Estimates for ideal, clean interfaces

Compound, Method, Remark, Ideal work of separation [J/m²]
Ir₂P(111) [Fm3̄m] on top of Li₂Te(111) [Fm3̄m], ML-estimated r2SCAN+rVV10, this method failed a lab check: work of separation, 1.1
Pt(111) [Fm3̄m] on top of GeSe(100) [Pnma], ML-estimated r2SCAN+rVV10, this method failed a lab check: work of separation, 1.8
Sm(0001) [P6₃/mmc] on top of Ba₃V₂O₈(0001) [R3̄m], ML-estimated r2SCAN+rVV10, this method failed a lab check: work of separation, 0.9
Ru(0001) [P6₃/mmc] on top of Ni₃Sn₄(100) [C2/m], ML-estimated r2SCAN+rVV10, -, 3.2
Fm-3m TiC(100) on Pm-3n Mo3Si(100), ML-estimated r2SCAN+rVV10, -, 2.8
LaPt₂(100) [Fd3̄m] on top of ZnS(110) [F4̄3m], ML-estimated r2SCAN+rVV10, this method failed a lab check: work of separation, 1.6
Sb(0001) [R3̄m] on top of NdSF(001) [P4/nmm], ML-estimated r2SCAN+rVV10, this method failed a lab check: work of separation, 0.3
MoO₂(100) [P4₂/mnm] on top of Li₂O(111) [Fm3̄m], ML-estimated r2SCAN+rVV10, this method failed a lab check: work of separation, 0.5
P-3m1 Ta2C(01-11) on I41/amd Mg2NF(001), ML-estimated r2SCAN+rVV10, this method failed a lab check: work of separation, 1.6
RuO₂(100) [P4₂/mnm] on top of LaPt₂(110) [Fd3̄m], ML-estimated r2SCAN+rVV10, -, 3.6
YNi₂(110) [Fd3̄m] on top of V₂GaC(101̄0) [P6₃/mmc], ML-estimated r2SCAN+rVV10, -, 2.7
Fm-3m Au(100) on R-3m KPrS2(10-14), ML-estimated r2SCAN+rVV10, this method failed a lab check: work of separation, 0.9
P6/mmm CoSn(10-10) on I-42d CdSiAs2(110), ML-estimated r2SCAN+rVV10, this method failed a lab check: work of separation, 2
Pm-3m LaCd(100) on P-43m Cu3VSe4(100), ML-estimated r2SCAN+rVV10, this method failed a lab check: work of separation, 2.3
NiB(010) [Cmcm] on top of PtGe(001) [Pnma], ML-estimated r2SCAN+rVV10, -, 2.2
P63/m Ti3Se4(10-10) on Fd-3m Bi2Ru2O7(110), ML-estimated r2SCAN+rVV10, -, 2.4
Ni₃P(100) [I4̄] on top of TiAlN₂(001) [P4/mmm] [rock salt (100)], ML-estimated r2SCAN+rVV10, -, 2.9
Sr(0001) [P6₃/mmc] on top of Bi₂Te₂Se(0001) [R3̄m], ML-estimated r2SCAN+rVV10, this method failed a lab check: work of separation, 1.3
Ag(110) [Fm3̄m] on top of PrH₂(110) [Fm3̄m], ML-estimated r2SCAN+rVV10, -, 1.7
SiC₂N₄(110) [Pn3̄m] on top of GaS(0001) [P6₃/mmc], ML-estimated r2SCAN+rVV10, -, 0.1
MgB₂(101̄1) [P6/mmm] on top of Bi₂Te₂Se(0001) [R3̄m], ML-estimated r2SCAN+rVV10, this method failed a lab check: work of separation, 0.6
Cu(110) [Fm3̄m] on top of ZnSnSb₂(110) [I4̄2d], ML-estimated r2SCAN+rVV10, this method failed a lab check: work of separation, 2.1
P63/m Nb3S4(11-20) on Pnma IrSi(101), ML-estimated r2SCAN+rVV10, -, 1.7
Ti₂AlN(0001) [P6₃/mmc] on top of RuP₂(010) [Pnnm], ML-estimated r2SCAN+rVV10, this method failed a lab check: work of separation, 5.3